Predictions of a model fitted to DFT for known or invented materials (not first-principles results).

Compound  Space group  Theory  Mean ε2 over 800–2500 nm (interband only, no Drude term)
Y12AgAu3Se8  Immm, #71  ML-r²SCAN+rVV10  25.6
BIrPt  P-3, #147  ML-DFT-r2SCAN  46.3
Ti3IrAu2Zn3  P-62m, #189  ML-DFT-r2SCAN  38.4
VCr3Mo2H8W6  I4/mmm, #139  ML-DFT-r2SCAN  43.4
Sc4Ru2Ir  R-3m, #166  ML-DFT-r2SCAN  42.9
Ca2InSnMo2O4  P4/mmm, #123  ML-DFT-r2SCAN  9.7
Sc3SnAu4  R-3m, #166  ML-DFT-r2SCAN  39.1
Sc2MnIr  P-6, #174  ML-DFT-r2SCAN  33.2
Sc4HfCu5  P4/mmm, #123  ML-DFT-r2SCAN  26.4
PaAl13Fe2Co10Ni2  C2/m, #12  ML-DFT-r2SCAN  36.5
Ca2Ag4MnP3  P-4m2, #115  ML-DFT-r2SCAN  10.9
CaCoGa3  C2/m, #12  ML-DFT-r2SCAN  31.4